Estimates for ideal, clean interfaces

crystal	method	remark	interfacial work of separation [J m⁻²]
Im-3m Fe(110) on I4/mcm TiSb2(101)	ML-r2SCAN+rVV10	-	3.1
film of Zr3AlN(010) (Cmcm) on BeF2(10-11) (P3121)	ML-r2SCAN+rVV10	this method failed a lab check: work of separation	1.3
P63/mmc WSe2(0001) on P4mm BaTiO3(110)	ML-r2SCAN+rVV10	-	0.3
film of CuAu3(100) (Pm-3m) on Cu2ZnGeTe4(001) (I-4)	ML-r2SCAN+rVV10	this method failed a lab check: work of separation	1.6
film of CaF2(111) (Fm-3m) on GaSe(0001) (P-6m2)	ML-r2SCAN+rVV10	-	0.3
film of TiRu(100) (Pm-3m) on CaMg2Sb2(0001) (P-3m1)	ML-r2SCAN+rVV10	this method failed a lab check: work of separation	2.3
film of YH2(111) (Fm-3m) on Au(111) (Fm-3m)	ML-r2SCAN+rVV10	-	2.3
film of Mo2C(010) (Pbcn) on GdAlO3(110) (Pnma)	ML-r2SCAN+rVV10	this method failed a lab check: work of separation	2.3